Estimates, from a fitted model

Columns: ML-estimated ionization potential [electron-volts]; ML-estimated formation enthalpy [eV/atom]
SrCoSF: 4.69 -2.23
Zn9InAs7: 5.15 -0.27
MgGeP2: 5.72 -0.41
Zn0.27Sn1.73N2: 5.43 0.01
GeH5CCl3N2: 7.39 -0.50
CGaH5I3N2: 5.80 -0.39
Mg0.95Cd0.05S: 6.42 -1.69
Sn0.9Mo0.1Cl2: 6.16 -1.09
AgC3N4H6Br2: 6.57 0.03
AuC6OCl5: 6.66 -0.12
Tb5O7: 5.90 -3.87
HfS1.15O0.85: 7.26 -2.70
Mg2Sn5I6O5: 5.62 -1.32
ZrS1.12Se0.88: 6.57 -1.65
RbBSe2: 5.27 -0.74
ErAg2I5: 6.32 -0.97